Values estimated by a neural network for possibly hypothetical materials (not first-principles results).

Q: What does ML-DFT-r2SCAN give for HfMo<sub>9</sub>Pd<sub>11</sub> (P-3m1)?
A: The ρ(300 K) is 42.2 micro-ohm cm.

Q: What does ML-DFT-r2SCAN give for Er3Fe3Cu (I4/m)?
A: The ρ(300 K) is 81 micro-ohm cm.

Task: estimate the ML-DFT-r2SCAN result for Ca4HfC9 (Im-3m).
Answer: ρ(300 K) 42.0 micro-ohm cm

Task: estimate the ML-DFT-PBEsol result for Sc4Ti12RuO4 (R-3).
Answer: ρ(300 K) 131 micro-ohm cm

Task: estimate the ML-PBEsol + spin-orbit coupling result for Fe<sub>7</sub>Sb<sub>3</sub>O<sub>2</sub> (I4/mmm).
Answer: ρ(300 K) 79 micro-ohm cm

Q: What does ML-DFT-r2SCAN give for HfSc<sub>7</sub>Cu<sub>12</sub>Pd<sub>3</sub> (Immm)?
A: The ρ(300 K) is 35.1 micro-ohm cm.

Task: estimate the ML-DFT-r2SCAN result for Ba<sub>5</sub>La<sub>5</sub>Cd<sub>2</sub>Te<sub>8</sub> (I4/m).
Answer: ρ(300 K) 102 micro-ohm cm

Q: What does ML-DFT-r2SCAN give for Sc5TiN5 (C2/m)?
A: The ρ(300 K) is 27.4 micro-ohm cm.

Q: What does ML-DFT-r2SCAN give for ErAu<sub>3</sub> (Pmmn)?
A: The ρ(300 K) is 15.1 micro-ohm cm.

Q: What does ML-DFT-r2SCAN give for Nb<sub>4</sub>B<sub>3</sub>C<sub>2</sub> (Cmcm)?
A: The ρ(300 K) is 33.5 micro-ohm cm.

Q: What does ML-DFT-r2SCAN give for BaCa<sub>3</sub>La<sub>4</sub>Co<sub>2</sub> (I4/mmm)?
A: The ρ(300 K) is 82 micro-ohm cm.

Q: What does ML-DFT-r2SCAN give for TmH2 (Fm-3m)?
A: The ρ(300 K) is 14.2 micro-ohm cm.

Q: What does ML-DFT-PBEsol give for Zr4N3 (R-3m)?
A: The ρ(300 K) is 40.0 micro-ohm cm.

Task: estimate the ML-PBEsol + spin-orbit coupling result for ZrNiRhPd (Pmmm).
Answer: ρ(300 K) 14.8 micro-ohm cm

Task: estimate the ML-DFT-PBEsol result for Zr<sub>9</sub>Ti<sub>29</sub>N<sub>39</sub> (Cm).
Answer: ρ(300 K) 33.8 micro-ohm cm

Task: estimate the ML-DFT-r2SCAN result for Hf8W7AuN8 (R-3m, #166).
Answer: ρ(300 K) 34.2 micro-ohm cm

Q: What does ML-DFT-r2SCAN give for Pr3Co3CuSi3Ge (Immm)?
A: The ρ(300 K) is 50 micro-ohm cm.

Task: estimate the ML-DFT-r2SCAN result for Ho<sub>2</sub>Pd<sub>6</sub>B (R-3m).
Answer: ρ(300 K) 26.5 micro-ohm cm

Task: estimate the ML-DFT-PBEsol result for CaTi<sub>7</sub>CoGe<sub>3</sub> (P4/mmm).
Answer: ρ(300 K) 72 micro-ohm cm

Q: What does ML-DFT-r2SCAN give for YAl<sub>2</sub>Zn (P6<sub>3</sub>/mmc)?
A: The ρ(300 K) is 20.9 micro-ohm cm.

Q: What does ML-PBEsol + spin-orbit coupling give for Sc4AsSe3 (R-3m)?
A: The ρ(300 K) is 34.0 micro-ohm cm.

Task: estimate the ML-PBEsol + spin-orbit coupling result for AlW (Amm2).
Answer: ρ(300 K) 28.9 micro-ohm cm

Q: What does ML-DFT-r2SCAN give for VNiP (Pnma)?
A: The ρ(300 K) is 57 micro-ohm cm.

Task: estimate the ML-DFT-r2SCAN result for LaSi (R-3m).
Answer: ρ(300 K) 67 micro-ohm cm

Q: What does ML-DFT-r2SCAN give for YNi<sub>3</sub>Ga<sub>4</sub> (P4/nmm)?
A: The ρ(300 K) is 21.4 micro-ohm cm.

Task: estimate the ML-DFT-r2SCAN result for Th6InGa8Au3 (I4/mcm).
Answer: ρ(300 K) 76 micro-ohm cm

Task: estimate the ML-DFT-PBEsol result for Au<sub>5</sub>Si (P-3m1).
Answer: ρ(300 K) 16.7 micro-ohm cm

Q: What does ML-DFT-r2SCAN give for KGa<sub>3</sub>Ge (I4mm)?
A: The ρ(300 K) is 25.1 micro-ohm cm.

Q: What does ML-DFT-r2SCAN give for Ta<sub>4</sub>MnB<sub>4</sub>C<sub>3</sub> (C2/m)?
A: The ρ(300 K) is 46.4 micro-ohm cm.

Q: What does ML-DFT-r2SCAN give for ScVAl<sub>2</sub>B<sub>8</sub> (P6mm)?
A: The ρ(300 K) is 13.9 micro-ohm cm.

Q: What does ML-DFT-PBEsol give for DyAlGe (Cmcm)?
A: The ρ(300 K) is 17.8 micro-ohm cm.

Task: estimate the ML-PBEsol + spin-orbit coupling result for La8Ni8GeAs7 (Im-3).
Answer: ρ(300 K) 145 micro-ohm cm